Source of all values: a machine-learned model estimating the named method's output, not calculations or measurements. Some random noise has been added.

For the nearest-neighbour pair of Te occupying one F site and N at a site normally held by F in fluorite CaF2, the ML-predicted HSE06 binding energy (neutral pair relative to its separate neutral parts, positive if bound) is 2.6 eV.
For the complex binding energy (sum of the two neutral formation energies minus that of the neutral pair) for Bi substituting for O immediately neighbouring substitutional C on the Zr site in ZrO2 (P21/c), the ML-predicted HSE06 value is 2.7 eV.
For the pairing energy (isolated neutral defects minus neutral pair, positive if bound) for an interstitial O atom immediately neighbouring the Cd-on-Hf substitution in Hf0.5Zr0.5O2 in hafnia's polar orthorhombic form, with Hf and Zr in alternate (001) planes, the ML-predicted HSE06 value is about 0.8 eV.
We consider the 1NN complex of As occupying one O site with the S-on-O substitution in anatase TiO2, for which the ML-predicted HSE06 pair binding strength (energy by which the neutral pair lies below its separate neutral constituents) is about 1.2 eV.
For a complex of an added Ta atom on top of the layer and one Sb atom in place of a host Se atom at nearest-neighbour separation in monolayer MoSe2, we find the ML-predicted HSE06 neutral-state binding energy to be about -0.6 eV.
Using ML-predicted HSE06, we find that the defect-pair binding energy (all species neutral, positive for attraction) for an empty O lattice site next to Ni occupying one Ga site in β-Ga2O3 is 0.1 eV.
Within ML-predicted HSE06, the association energy (energy released on pairing, with all species neutral) for the nearest-neighbour configuration of As substituting for O and Ag on the Al sublattice in LaAlO3 (R-3c) comes to 1.23 eV.
